Estimates, from a fitted model

# ML-estimated mean atomic volume [Å³/atom]
Na2Ca3(P2O7)2 12.67
B$_4$H$_4$NZr$_2$ 8.62
Y2Pd3S2 18.78
CaEr$_2$Se$_4$ 26.7
K$_3$ZnPCl$_4$O$_3$ 21.9
KCuH$_2$Se$_2$ClO$_6$ 14.35
AgYbW$_2$O$_8$ 12.60
HfPd$_{1.98}$Y$_{0.02}$Sn 17.45